Surrogate-model predictions

cubic BAs, pair made of a substitutional molybdenum impurity at the boron site and iron at an interstitial site by ML-estimated HSE06 (remark: shallow levels aren't counted) -> double donor level (2+/+) above E_v 0.43 eV
Si2N2O (space group Cmc21), Ga on Si's site next to Zr on Si's site by ML-HSE06 -> complex binding energy for (Ga_Si–Zr_Si)[0] from Ga_Si[0] + Zr_Si[0] (energy cost of separating the pair) 0.23 eV
tetragonal GeO2, pair made of a substitutional beryllium impurity at the germanium site and an oxygen monovacancy by surrogate HSE06 -> complex binding energy for (Be_Ge–V_O)[2+] from Be_Ge[0] + V_O[2+] (energy cost of separating the pair) 1.46 eV
ZnTe, pair made of a substitutional silicon impurity at the tellurium site and a substitutional tungsten impurity at the zinc site by surrogate HSE06 -> complex binding energy for (Si_Te–W_Zn)[-] from Si_Te[2-] + W_Zn[+] (energy cost of separating the pair) 1.04 eV
ZnO, pair made of a substitutional lutetium impurity at the zinc site and a substitutional phosphorus impurity at the oxygen site by surrogate HSE06 (remark: shallow levels aren't counted) -> donor level (+/0) below E_c 1.49 eV
Si, pair made of a phosphorus substitutional and beryllium at an interstitial site by ML-estimated HSE06 -> complex binding energy for (P_Si–Be_i)[+] from P_Si[+] + Be_i[0] (energy cost of separating the pair) 0.28 eV
3C-SiC (space group F-43m), Ag on Si's site next to interstitial H by ML-HSE06 -> complex binding energy for E_F at the CBM (energy cost of separating the pair) 1.79 eV
corundum (Al2O3), pair made of a substitutional chlorine impurity at the oxygen site and a substitutional phosphorus impurity at the oxygen site by ML-HSE06 (remark: shallow levels aren't counted) -> donor level (+/0) above E_v 3.3 eV
rhombohedral YOF (space group R-3m), interstitial palladium (Pd_i) diffusion, charge state 0 by estimated HSE06 -> migration barrier 1.35 eV
Ge, diffusion of the Hf_Ge-V_Ge complex, charge state +1 by ML-predicted HSE06 -> migration barrier 1.91 eV
ordered ferroelectric HfZrO4 (space group Pc), interstitial selenium (Se_i) diffusion, charge state +2 by ML-estimated r²SCAN -> migration barrier 1.43 eV
cubic Sc2O3 (space group Ia-3), pair made of a substitutional tantalum impurity at the scandium site and beryllium at an interstitial site by estimated HSE06 -> complex binding energy for (Ta_Sc–Be_i)[2+] from Ta_Sc[0] + Be_i[2+] (energy cost of separating the pair) 0.66 eV
α-quartz SiO2 (space group P3221), interstitial hydrogen (H_i) diffusion, charge state -1 by ML-estimated HSE06 -> migration barrier 0.82 eV
Cu, diffusion of the Cr_Cu-V_Cu complex by estimated r²SCAN -> migration barrier 0.76 eV
monoclinic Ga2O3, pair made of a substitutional yttrium impurity at the gallium site and interstitial oxygen by estimated HSE06 -> complex binding energy for Fermi level at the host's own trapped hole's level (energy cost of separating the pair) 0.74 eV
ferroelectric orthorhombic HfO2, pair made of a substitutional boron impurity at the hafnium site and a substitutional tungsten impurity at the hafnium site by ML-estimated HSE06 -> complex binding energy for (B_Hf–W_Hf)[3+] from B_Hf[+] + W_Hf[2+] (energy cost of separating the pair) 0.47 eV
zircon-type ZrSiO4 (space group I41/amd), interstitial bromine (Br_i) diffusion, charge state +1 by surrogate HSE06 -> migration barrier 0.32 eV
zinc-blende GaAs (space group F-43m), B on Ga's site next to Be on Ga's site by ML-predicted HSE06 -> complex binding energy for (B_Ga–Be_Ga)[-] from B_Ga[0] + Be_Ga[-] (energy cost of separating the pair) -0.07 eV
bixbyite In2O3 (space group Ia-3), interstitial cadmium (Cd_i) diffusion, charge state +2 by surrogate HSE06 -> migration barrier 0.87 eV
zinc-blende InP (space group F-43m), Hf on In's site next to Se on P's site by ML-predicted HSE06 (remark: shallow levels aren't counted) -> transition level (2+/0) above E_v 1.34 eV
GaP, diffusion of the Se_P-V_P complex, charge state +2 by estimated r²SCAN -> migration barrier 2.75 eV
zincblende SiGe, pair made of interstitial germanium and oxygen at an interstitial site, chemically ordered alloy by surrogate HSE06 -> complex binding energy for neutral defects (energy cost of separating the pair) 0.67 eV
tetragonal ZrO2 (space group P42/nmc), interstitial aluminum (Al_i) diffusion, charge state +3 by ML-predicted r²SCAN -> migration barrier 2.09 eV
rutile TiO2 (space group P42/mnm), pair made of a substitutional aluminum impurity at the titanium site and a substitutional rhenium impurity at the titanium site by estimated HSE06 -> complex binding energy for E_F at midgap (energy cost of separating the pair) 0.28 eV
CuAu-type InGaAs2, pair made of a substitutional carbon impurity at the arsenic site and a substitutional tungsten impurity at the indium site, chemically ordered alloy by ML-estimated HSE06 (remark: shallow levels aren't counted) -> double donor level (2+/+) above E_v 0.33 eV
CdTe, interstitial tungsten (W_i) diffusion, charge state +6 by ML-r²SCAN -> migration barrier 1.88 eV
C (space group Fd-3m), Al migration by the interstitial mechanism, diamond-cubic, charge -1 by estimated r²SCAN -> migration barrier 3.22 eV
tetragonal SrTiO3 (space group I4/mcm), interstitial germanium (Ge_i) diffusion, charge state +2 by ML-estimated HSE06 -> migration barrier 1.04 eV
rutile SnO2, pair made of a substitutional niobium impurity at the tin site and a substitutional silicon impurity at the tin site by surrogate HSE06 -> complex binding energy for E_F at midgap (energy cost of separating the pair) 0.23 eV
fluorite CaF2, pair made of a calcium monovacancy and lithium at an interstitial site by ML-HSE06 -> complex binding energy for neutral defects (energy cost of separating the pair) 9.14 eV
zircon-type HfSiO4 (space group I41/amd), diffusion of the As_O-V_O complex, charge state -1 by ML-estimated r²SCAN -> migration barrier 4.02 eV
InGaZnO4 (space group P2/m), pair made of a substitutional germanium impurity at the zinc site and a substitutional tin impurity at the zinc site, chemically ordered alloy by ML-predicted HSE06 (remark: shallow levels aren't counted) -> triple donor level (3+/2+) above E_v 2.55 eV